TePt2 [Fd-3m], Pt and Te on each other's sites, charge: 0
functional: ML-DFT-r2SCAN
close anti-site pair energy: 2.6 eV

rhombohedral Ga4AlSb5 [R3m], aluminum–gallium anti-site defect pair, charge: 0
functional: ML-r²SCAN+rVV10
close anti-site pair energy: 0.0 eV

orthorhombic Zr3Co [Cmcm], cobalt–zirconium anti-site defect pair, charge: 0
functional: ML-DFT-r2SCAN
close anti-site pair energy: 1.9 eV

rhombohedral NiGeO3 [R-3], nickel–germanium anti-site defect pair, charge: 0
functional: ML-DFT-r2SCAN
close anti-site pair energy: 1.8 eV

CaAgAuIn [F-43m], Au and Ag on each other's sites, charge: 0
functional: ML-DFT-r2SCAN
close anti-site pair energy: 0.0 eV

cubic Ga8P7N [F-43m], phosphorus–gallium anti-site defect pair, charge: 0
functional: ML-DFT-r2SCAN
close anti-site pair energy: 2.4 eV

orthorhombic YAgPb [Cmmm], silver–lead anti-site defect pair, charge: 0
functional: ML-DFT-r2SCAN
close anti-site pair energy: 0.9 eV

Bi2TeO6 [Aea2], Bi and Te on each other's sites, charge: 0
functional: ML-DFT-r2SCAN
close anti-site pair energy: 2.3 eV